Estimates, from a fitted model

Columns: ML-estimated ΔH_f [eV per atom]; ML-estimated thermal conductivity [W m⁻¹ K⁻¹]
Cs9F18Ga2I3O6 is -2.32, 0.492
Mn3Se2 (manganese selenide) (space group P21/m, #11) is -0.53, 2.56
H3MoN3 (space group Cc, #9) is -0.14, 4.07
NaN (sodium nitride) is -0.09, 8.9
Fe3C2 (iron carbide) is 0.06, 14.5
SrLi10N4 (strontium lithium nitride) is -0.48, 3.47
S5V2 is -0.83, 3.46
B3C2Cs3F20 is -2.78, 0.95
YHgSi (yttrium mercury silicide) is -0.61, 7.2
Ti2O (titanium oxide) is -1.96, 27.6
SnH2 (tin hydride) is 0.20, 7.4
Br2Cl3Ni2Rb is -1.21, 1.23
RbAlBr4 (rubidium aluminum bromide) is -1.69, 0.495
Na2CuCl4 (sodium copper chloride) is -1.54, 1.24
KDy2I7 (potassium dysprosium iodide) (space group P21/c, #14) is -1.61, 0.456
Mn3Be3Cu2S8 (manganese beryllium copper sulfide) is -0.90, 3.73
K2NaCeCl6 is -2.43, 0.92
Ba2Br2Te is -2.38, 1.23
Gd(MnB2)4 is -0.45, 15.6
Mg1.0486Zn0.0214Ga1.94O4 (magnesium zinc gallium oxide) is -2.56, 11.1
GeH2S5Zn2 is -0.64, 2.42
C3S2 is 0.35, 8.5
OSi (space group P42/mmc, #131) is -2.08, 16.9
V3Bi7O18 (vanadium bismuth oxide) is -1.73, 1.49